crystal & space group & case & functional & remark & result \\
\hline
Ag$_3$K$_2$FrP$_2$ & R-3m, #166 & - & ML-HSEsol & - & electronic dielectric constant 6.76 \\
CuTe on AlN(000-1) & - & - & ML-r²SCAN with HSE06 band edges & this method failed a lab check & E$_c$ − E$_F$ at the interface 3.60 eV \\
ordered CdTe$_{0.5}$Se$_{0.5}$ & P3m1, #156 & - & ML-r²SCAN and r²SCAN+rVV10 & - & electronic dielectric constant 7.02 \\
FeGeSe & P2$_1$/c, #14 & - & ML-r²SCAN+rVV10 & without LO-TO splitting & highest Γ-point phonon frequency 328 cm⁻¹ \\
InNiY$_4$ (110) surface & F-43m, #216 & - & ML-DFT-r2SCAN & - & specific surface energy 1.15 J/m² \\
CuPd$_2$Sr & P6$_3$/mmc, #194 & - & ML-r²SCAN, from the Fermi surface & - & mean plasma frequency 4.52 eV \\
BaTb2S4 & Pnma & (120) surface & ML-RPBE & - & DFT-RPBE adsorption energy E$_{ads}$ of O 0.91 eV \\
SnMgY$_2$O$_6$ & P2$_1$/c, #14 & - & ML-DFT-HSE06 & - & estimated band gap 5.89 eV \\
Y2Mo2C3 & C2/m & - & ML-DFT-r2SCAN & - & ΔH$_f$ -0.42 eV/atom \\
RhGe/6H-SiC(000-1) metal-semiconductor junction & - & - & ML-DFT-r2SCAN & - & specific interface energy γ$_i$ 1.41 J/m² \\
ordered Ge$_{0.25}$Si$_{0.75}$C (101) surface & I-42m, #121 & - & ML-DFT-r2SCAN & - & ionization potential 5.28 eV \\
AlNO4 & Pnma & - & ML-DFT-HSE06 & - & estimated band gap 5.35 eV \\
MoSn$_3$O$_6$ & C2/c, #15 & - & ML-DFT-HSE06 & - & electronic dielectric constant 5.51 \\
Re$_4$TlRb$_3$Te$_{10}$ & Cmme, #67 & - & ML-DFT-r2SCAN & - & clamped-ion permittivity ε$_∞$ computed with the r2SCAN functional 8.7 \\
U$_2$Na$_2$O$_7$ & Cmc2$_1$, #36 & - & ML-DFT-HSE06 & - & electronic dielectric constant 3.69 \\
glassy GeO$_{0.669}$N$_{0.887}$ & - & - & ML-r²SCAN+rVV10 & a learned potential made the glass & mass density ρ$_m$ 4.60 g/cm3 \\